Machine-learning estimates, not calculations

Q: What does ML-estimated r2SCAN+rVV10 give for F-43m YNiBi(110) on Cmc21 BaMgF4(010)?
A: The work per unit area to separate the interface into two free surfaces is 0.54 J m-2.